{"formula": "Ag3PS4", "sg": "R3m, rhombohedral", "case": "neutral sulfur vacancy, sulfur chemical potential at its upper limit", "xc": "ML-DFT-HSE06", "formation energy [eV]": 1.2}
{"formula": "YScSiTe", "sg": "Cmcm", "case": "neutral Si vacancy, Si-rich", "xc": "ML-DFT-r2SCAN", "formation energy [eV]": 2.6}
{"formula": "WTi2CoN5", "sg": "Pmn21, orthorhombic", "case": "neutral nitrogen vacancy, nitrogen chemical potential at its upper limit", "xc": "ML-DFT-r2SCAN", "formation energy [eV]": 1.4}
{"formula": "ordered Mg0.8Cd0.2Se", "sg": "Cmc21, orthorhombic", "case": "neutral selenium vacancy, selenium chemical potential at its upper limit", "xc": "ML-DFT-r2SCAN", "formation energy [eV]": 3.6}
{"formula": "In2Hf2PrC", "sg": "P21/m, monoclinic", "case": "neutral praseodymium vacancy, praseodymium chemical potential at its upper limit", "xc": "ML-DFT-r2SCAN", "formation energy [eV]": 3.8}
{"formula": "ordered Na2Hf0.5Ti0.5O3", "sg": "C2/c, monoclinic", "case": "neutral oxygen vacancy, oxygen chemical potential at its upper limit", "xc": "ML-DFT-r2SCAN", "formation energy [eV]": 6.6}
{"formula": "V2Co", "sg": "Immm, orthorhombic", "case": "neutral cobalt vacancy, cobalt chemical potential at its upper limit", "xc": "ML-DFT-r2SCAN", "formation energy [eV]": 2.5}
{"formula": "Bi2O9Se2", "sg": "P-1, triclinic", "case": "neutral bismuth vacancy, bismuth chemical potential at its upper limit", "xc": "ML-DFT-r2SCAN", "formation energy [eV]": 7.0}
{"formula": "NiCa3O4", "sg": "R-3, rhombohedral", "case": "neutral calcium vacancy, calcium chemical potential at its upper limit", "xc": "ML-r2SCAN+U", "formation energy [eV]": 8.0}
{"formula": "Mo2SnNi2", "sg": "Pmmn", "case": "neutral Sn vacancy, Sn-rich", "xc": "ML-DFT-r2SCAN", "formation energy [eV]": 2.6}
{"formula": "ScZr3Pd4", "sg": "I4/mmm", "case": "neutral Sc vacancy, Sc-rich", "xc": "ML-DFT-r2SCAN", "formation energy [eV]": 2.3}
{"formula": "SnCa4N2", "sg": "P63/mmc, hexagonal", "case": "neutral nitrogen vacancy, nitrogen chemical potential at its upper limit", "xc": "ML-DFT-r2SCAN", "formation energy [eV]": 2.1}
{"formula": "Np2Pb3S8", "sg": "C2/m, monoclinic", "case": "neutral lead vacancy, lead chemical potential at its upper limit", "xc": "ML-r2SCAN+rVV10", "formation energy [eV]": 2.6}
{"formula": "CdMg2Se3", "sg": "Cc, monoclinic", "case": "neutral selenium vacancy, selenium chemical potential at its upper limit", "xc": "ML-r2SCAN+rVV10", "formation energy [eV]": 3.5}
{"formula": "CuNbP2", "sg": "Pnma, orthorhombic", "case": "neutral copper vacancy, copper chemical potential at its upper limit", "xc": "ML-DFT-r2SCAN", "formation energy [eV]": 0.7}
{"formula": "Ta7Sb", "sg": "F4132, cubic", "case": "neutral tantalum vacancy, tantalum chemical potential at its upper limit", "xc": "ML-DFT-r2SCAN", "formation energy [eV]": 2.5}
{"formula": "CrCaS2", "sg": "C2/m", "case": "neutral Cr vacancy, Cr-rich", "xc": "ML-DFT-r2SCAN", "formation energy [eV]": 1.0}
{"formula": "TlTaOBr2Cl2", "sg": "C2", "case": "neutral Tl vacancy, Tl-rich", "xc": "ML-r2SCAN+rVV10", "formation energy [eV]": 2.9}
{"formula": "VMn2O4", "sg": "Imma, orthorhombic", "case": "neutral oxygen vacancy, oxygen chemical potential at its upper limit", "xc": "ML-DFT-r2SCAN", "formation energy [eV]": 4.8}
{"formula": "CrCuS2", "sg": "R-3m, rhombohedral", "case": "neutral sulfur vacancy, sulfur chemical potential at its upper limit", "xc": "ML-r2SCAN+rVV10", "formation energy [eV]": 3.3}
{"formula": "CdSiGe2Se6", "sg": "P-31m, trigonal", "case": "neutral silicon vacancy, silicon chemical potential at its upper limit", "xc": "ML-r2SCAN+rVV10", "formation energy [eV]": 2.8}
{"formula": "Cu2Rh3Sc", "sg": "Cmmm, orthorhombic", "case": "neutral rhodium vacancy, rhodium chemical potential at its upper limit", "xc": "ML-DFT-r2SCAN", "formation energy [eV]": 1.2}
{"formula": "V2SrO6", "sg": "C2/m, monoclinic", "case": "neutral oxygen vacancy, oxygen chemical potential at its upper limit", "xc": "ML-DFT-r2SCAN", "formation energy [eV]": 3.7}
{"formula": "Ho3InS6", "sg": "Pnnm", "case": "neutral In vacancy, In-rich", "xc": "ML-r2SCAN+rVV10", "formation energy [eV]": 4.1}